# A fitted model's guesses (not simulated directly)

With ML-r2SCAN, we obtain for orthorhombic Sc₂FeAs (Amm2) a plasma frequency ωp of 2.16 eV.

Calculations on the (110) surface of V3NiGa (P213) with ML-r2SCAN yield a work function Φ of 4.28 eV.

With ML-r2SCAN+rVV10, we obtain for glassy (SnO₂)₀.₈₃(Al₂O₃)₀.₁₀₅(Ga₂O₃)₀.₀₆₄ (remark: a learned potential made the glass) a per-atom formation energy of -1.99 eV per atom.

Calculations on the Pᵢ defect in monoclinic Cu₃AgP₈ (P2₁/c) with ML-r2SCAN with HSE06 band edges (remark: further charges may be stable) yield a (1+/0) level relative to the valence band maximum of 0.66 eV.

With ML-r2SCAN+rVV10, we obtain for glassy (Al₂O₃)₀.₂₈₂(TiO₂)₀.₅(ZrO₂)₀.₂₁₈ (remark: a learned potential made the glass) a Young modulus of 140 GPa.

Calculations on the Hᵢ defect in zircon-type ZrSiO₄ with an ML model of the study of a defect (r2SCAN, against HSE06's band edges) (remark: further charges may be stable) yield a defect formation energy (DFE) with EF at the center of the band gap, under defect-favoring growth conditions of 1.35 eV.

With ML-r2SCAN+rVV10, we obtain for the V_{S}× defect in tetragonal MnInAlS₄ (I-4) (S-rich growth conditions) a ΔEf of 2.82 eV.

Calculations on orthorhombic SrAgAuCo₂ (Imm2) with ML-r2SCAN yield a bulk modulus K of 82 GPa.

With ML-r2SCAN, we obtain for Ti2Ag8Pd5Au5 (P4/nmm) a formation enthalpy of -0.24 eV per atom.

With ML-r2SCAN with HSE06 band edges, we obtain for AlGaN₂ (10-10) contacted by Nb₃Rh (remark: this method failed a lab check) a Schottky barrier height for electrons of 1.68 eV.

Calculations on glassy Zr₁₈Y₆Se₇₆ with ML-r2SCAN+rVV10 (remark: a learned potential made the glass) yield a per-atom formation energy of -0.82 eV per atom.

With an ML model of the study of a defect (r2SCAN+rVV10, against HSE06's band edges), we obtain for the Se_{Br} defect in rhombohedral Na₂ZrBr₆ (R-3) (remark: further charges may be stable) a defect formation energy (DFE) with EF at the center of the band gap, under defect-favoring growth conditions of 1.32 eV.

Calculations on orthorhombic BaMn₃S₄ (Pma2) with ML-r2SCAN yield an effective mass of electrons of 2.60 m_0.

Calculations on the (013) surface of Zr2GeBi3 (Amm2) with an ML model of the study of adsorption in HSE06 (starting from r2SCAN's structures) yield an E_ads(H) from HSE06 of -0.41 eV.

Calculations on tetragonal BaAg₂BiSb (P4/nmm) with ML-r2SCAN+rVV10 yield a formation enthalpy of -0.54 eV per atom.

With ML-r2SCAN, we obtain for a (1 0 0)-oriented surface of tetragonal PbSb₂ (P4/nmm) an E_surf of 0.33 J/m².